| Compound | Space group | Case | Method | Result |
|---|---|---|---|---|
| SnCu2Lu | Fm-3m | - | ML-PBEsol | Young's modulus 114 GPa |
| GaMnAlO4 | P4122 | - | ML-r2SCAN+U and HSE06 | maximum d33 over all directions 0.0 pC/N |
| Zn8Li7RbAs7P | P21/c | - | ML-r2SCAN+rVV10 | magnetic moment 0.000 μB per atom |
| Zr28Zn3In3C16 | Pnma | - | ML-r2SCAN | smallest intraband plasma frequency 1.08 eV |
| cubic perovskite-type KMgF3(110) covered by Ga(010) | - | - | ML-r2SCAN+rVV10 | equilibrium interfacial distance d0 1.93 Å |
| ScCoCsSe3 | Cmcm | at a temperature of 300 K | ML-r2SCAN+rVV10 | c-axis phonon thermal conductivity kph 2.56 W/(m K) |
| KMgPO4 | P63 | - | ML-r2SCAN | intensity of the strongest IR band 1376 km/mol |
| ScLi5S4 | Cmc21 | - | ML-r2SCAN shifted to the HSE06 gap | direct-transition absorption coefficient α(589 nm) 0.0 per μm |
| OsCa2O4 | Pbam | at a temperature of 300 K | ML-r2SCAN | four-phonon scattering as a percentage of all scattering of heat-carrying phonons 5.10 |
| FeSr3SbO7 | I4mm | at a temperature of 300 K | ML-r2SCAN+U | c-axis phonon thermal conductivity kph 1.92 W/(m K) |
| ordered Zr3Zn0.5Mg0.5 | I4/mmm | - | ML-r2SCAN | smallest intraband plasma frequency 2.40 eV |
| N2MoMn | P4/mmm | - | ML-r2SCAN | ε1 at 633 nm 2.8 |
| SmAgSiS4 | P-3m1 | - | ML-r2SCAN+rVV10 | elastic stiffness constant C44 11.6 GPa |
| Er2Fr3Br9 | R-3c | - | ML-r2SCAN+rVV10 shifted to the HSE06 gap | refractive index at 589 nm 1.86 |
| Al5Zn2N7 | C2/m | - | ML-r2SCAN | Young's modulus 241 GPa |
| Bi2Sb3 | Cm | - | ML-r2SCAN+rVV10 | root mean square (RMS) electron velocity on the Fermi surface 4.31 ×10⁵ m/s |